# Properties predicted by machine learning

ML-r²SCAN+rVV10 run on Mg₂Si(110) (Fm-3m) covered by HfSe₃(001) (P2₁/m) (remark: this method failed a lab check) finished: work of separation = 0.79 J/m²
ML-DFT (r2SCAN) run on amorphous N37Bi33Ta30 oxide (remark: a learned potential made the glass) finished: static dielectric constant = 21.2
an ML model of the study of adsorption in HSE06+D4 (starting from r²SCAN's structures) run on AgHf₅Se₈(111) (F-43m) finished: adsorption energy of H by HSE06+D4 = -0.66 eV
ML-hybrid DFT (HSE06) run on Na₂MgSiO₄ (Pc) finished: estimated band gap = 5.78 eV
ML-r²SCAN+rVV10 run on amorphous Sr₁₆Ag₆Sb₄₅Se₃₃ (at.%) (remark: a learned potential made the glass) finished: Young's modulus = 29.3 GPa
ML-DFT (r2SCAN) run on chromium heminitride (P6₃/mmc) finished: formation energy = -0.36 eV per atom
ML-DFT (r2SCAN) run on amorphous Ca₃₈Se₆₂ (at.%) (remark: a learned potential made the glass) finished: static dielectric constant = 14.2
ML-r²SCAN+rVV10 with HSE06 band edges run on Pm-3m RbCaF3(100) on P31c Si3N4(10-10) finished: valence offset (film less substrate) = -3.61 eV
ML-r²SCAN+U run on Sc2Tl3V3Fe5Bi2Se15 (P-1) (remark: without LO-TO splitting) finished: highest zone-center phonon = 309 cm⁻¹
ML-r²SCAN on a learned potential's paths run on Y2Be2V4Ni3B6 (Cmcm), B migration by the interstitial mechanism, path: the easiest finished: migration barrier = 1.38 eV
ML-DFT (r2SCAN) run on amorphous Ge61Ni35Co4 (remark: a learned potential made the glass) finished: density = 7.08 g/cm³
ML-DFT (r2SCAN) run on CaSb₂O₃(PO₄)₂ (C2/c) finished: formation energy = -2.22 eV per atom
ML-DFT (r2SCAN) run on a-SiO₂ with a Mn₃Al metal gate (remark: a learned potential made the glass) finished: unrelaxed work of separation = 0.84 J/m²
ML-r²SCAN, quasi-harmonic to first order run on SrYOF₃ (P4/nmm) finished: mean linear thermal expansion at 300 K by r2SCAN = 16.5 10⁻⁶/K
ML-DFT (r2SCAN) run on W₄ZrC₄ (C2/m) finished: shear modulus = 171 GPa
ML-r²SCAN+rVV10 run on bilayer Bi2TeO2 (remark: this method failed a lab check) finished: work of separation = 0.359 J/m²